About these data: all values are estimated by a machine-learned model of the named method and are neither calculated nor measured. Some random noise has been added.

Going by ML-r2SCAN meta-GGA, the segregation energy (negative when the best interface site is more stable than a site inside the semiconductor) for ZrRu (relaxed from COD 1539013) on Ge (111) with a single Zn atom replacing Ge at the interface (remark: an idealized interface) should be -1.24 eV.
For Sn on a host lattice site at an interface site in the YRh (relaxed from COD 2310893)/Si (111) stack (remark: an idealized interface), ML-r2SCAN meta-GGA gives the bulk-to-interface transfer energy (dopant energy at the best interface site minus that in the semiconductor) as -0.1 eV.
The entry for the Eu (bcc)/Si (001) heterointerface hosting a single Nb interstitial (remark: an idealized interface) records the ML-r2SCAN meta-GGA interfacial segregation energy as about -4.0 eV.
Estimated segregation energy per atom (most stable interface position minus a position inside the semiconductor) for the B-on-Si substitution at the interface that Si (001) forms with ScNiSi (remark: an idealized interface) (ML-r2SCAN meta-GGA): -0.7 eV.
The value we adopt for the ML-r2SCAN meta-GGA best-site segregation energy (interface minus semiconductor interior) of substitutional B at the boundary between Ge (001) and a film of Pt3Si (cementite type) (remark: an idealized interface) is -0.43 eV.
Using ML-r2SCAN meta-GGA, we find that the segregation energy per dopant atom for the a-HfTiO4/Si (001) heterointerface hosting substitutional Mg (remark: an idealized interface; a learned potential made the glass) is -1.89 eV.
If ML-r2SCAN meta-GGA is used for one N atom in place of a host Si atom at the plane of contact between ScB2 and Si (001) (remark: an idealized interface), the resulting bulk-to-interface transfer energy (dopant energy at the best interface site minus that in the semiconductor) is -3.2 eV.
Within the ML-r2SCAN meta-GGA approximation, the bulk-to-interface transfer energy (dopant energy at the best interface site minus that in the semiconductor) for a single N atom replacing Ge at the buried interface of Sr5Ge3-covered Ge (110) (remark: an idealized interface) takes the value -2.2 eV.
